Machine-learning estimates, not calculations

Calculations on an YNi2(110) (Fd-3m)/Ba4As2O(001) (I4/mmm) junction with ML-r2SCAN+rVV10 (remark: this method failed a lab check: work of separation) yield an interfacial work of separation of 1.5 J/m².

With ML-r2SCAN+rVV10, we obtain for Im-3m Na(110) on Fm-3m YB12(111) an interfacial work of separation of 1.84 J/m².

With ML-r2SCAN+rVV10, we obtain for a Nb3Au(111) (Pm-3n)/RbN3(100) (I4/mcm) junction (remark: this method failed a lab check: work of separation) an interfacial work of separation of 1.2 J/m².

With ML-r2SCAN+rVV10, we obtain for a Cu3Al(021) (Pmmn)/Y3Ge4(001) (Cmcm) junction an interfacial work of separation of 2.16 J/m².

With ML-r2SCAN+rVV10, we obtain for a TiGe2(111) (Fddd)/Nb2Se(001) (C2/m) junction an interfacial work of separation of 1.01 J/m².

With ML-r2SCAN+rVV10, we obtain for a HfN(100) (Fm-3m)/Y4C5(010) (Pbam) junction an interfacial work of separation of 2.47 J/m².

With ML-r2SCAN+rVV10, we obtain for a VB2(10-11) (P6/mmm)/MgAl2O4(110) (Fd-3m) junction (remark: this method failed a lab check: work of separation) an interfacial work of separation of 1.19 J/m².

Calculations on an In(001) (I4/mmm)/TlCl(100) (Pm-3m) junction with ML-r2SCAN+rVV10 (remark: this method failed a lab check: work of separation) yield an interfacial work of separation of 0.32 J/m².

With ML-r2SCAN+rVV10, we obtain for a LiF(100) (Fm-3m)/CsPbBr3(100) (Pm-3m) junction an interfacial work of separation of 0.3 J/m².

Calculations on Pd(001) on SrHfO3(001) (orthorhombic perovskite structure) with ML-r2SCAN+rVV10 (remark: this method failed a lab check: a work of adhesion's change between two substrates) yield an interfacial work of separation of 1.5 J/m².

Calculations on a Ti2C(110) (Fd-3m)/UO3(110) (Pm-3m) junction with ML-r2SCAN+rVV10 (remark: this method failed a lab check: work of separation) yield an interfacial work of separation of 4.02 J/m².

With ML-r2SCAN+rVV10, we obtain for P21/m Ir4Si5(10-1) on P63/mmc GaS(0001) (remark: this method failed a lab check: work of separation) an interfacial work of separation of 0.62 J/m².

Calculations on P-4m2 AlGaAs2(100) [zincblende (110)] on Pnma LaRhO3(001) with ML-r2SCAN+rVV10 yield an interfacial work of separation of 2.54 J/m².

With ML-r2SCAN+rVV10, we obtain for Fm-3m RbCl(100) on P42/mnm MgF2(100) an interfacial work of separation of 0.37 J/m².

With ML-r2SCAN+rVV10, we obtain for a Ta5B6(010) (Cmmm)/CoAl(110) (Pm-3m) junction an interfacial work of separation of 5.08 J/m².

Calculations on a Nb5Se4(110) (I4/m)/SrMoO4(101) (I41/a) junction with ML-r2SCAN+rVV10 (remark: this method failed a lab check: work of separation) yield an interfacial work of separation of 0.66 J/m².